These calculated values have been blurred a little, so none is exact.

At the approximate r2SCAN+rVV10 with HSE06 band edges level, the barrier height for electrons going from HfO2 to AlSb for F-43m AlSb(110)/P4_2/nmc HfO2(100) is about -0.36 eV.
The approximate DFT-r2SCAN data give the migration barrier E_m in the [0 0 1] direction for interstitial Ti (Ti_i) diffusion in β-Ga2O3 (+2 charge state) (remark: In r2SCAN a form with the displaced host atom further from the guest, or the host further rearranged, lies up to 0.2 eV below the lowest compact form; In r2SCAN, at the highest saddle, a mostly filled level lies 0.21 eV above the host's conduction edge, so with that method's gap the defect may not hold this charge there; The program warned of excitonic_instability at the lowest form or on the highest hop, so an electronic state may not be the lowest; At the highest saddle the closed shell isn't the lowest electronic state) as 1.00 eV.
Going by approximate DFT-HSE06, the (+/0) level relative to the valence band maximum for a Ga dopant on a Si site (GaSi) in quartz (SiO2) (P3_221) should be 0.67 eV.
Density functional theory with approximate DFT-r2SCAN puts the E(d = 4.56 Å) − E(nearest pair) for q = -2 (lowest found) for a Mg–Ge defect pair (MgZr–GeZr) in m-ZrO2 at about 0.0 eV.
Going by approximate DFT-r2SCAN, the E(d = 4.37 Å) − E(nearest pair) for q = -3 (lowest found) for a Li–Be defect pair (LiAl–BeAl) in wurtzite AlN should be about -0.51 eV.
The approximate r2SCAN+rVV10 with HSE06 band edges number for the barrier height for electrons going from NaLuS2 to MgS of Fm-3m MgS(100)/R-3m NaLuS2(10-14) is 0.14 eV.
With exchange and correlation described by approximate DFT-HSE06, the (3+/2+) level relative to the valence band maximum for an oxygen divacancy (VO–VO) in cubic Sc2O3 is 2.9 eV.
In this work, the barrier height for holes going from CaWO4 to CdS for I4_1/a CaWO4(112)/P6_3mc CdS(11-20) at the approximate r2SCAN+rVV10 with HSE06 band edges level is -1.57 eV.
For a vacancy–P defect pair (VO–PSi) in zircon (ZrSiO4), we find the approximate PBE0 (+/0) level relative to the valence band maximum to be 5.3 eV.
Checked the approximate r2SCAN+rVV10 with HSE06 band edges barrier height for holes going from WTeSe to HfSeS for a vertical HfSeS/WTeSe heterostructure of monolayers (remark: this method failed a lab check: barrier for holes) and got about 0.5 eV.
When In in place of Al or Ga at the interface of AlN on GaN(0001) (2.85×10¹⁴ per cm²) is treated with approximate DFT-HSE06, the impurity energy difference (AlN bulk minus GaN bulk) is about -0.07 eV.
For a Cu–Zr defect pair (Cu_i–Zr_Hf) in monoclinic HfO2 (P2_1/c), the approximate DFT-HSE06 metastable (0/-) level relative to the valence band maximum is about 4.45 eV.
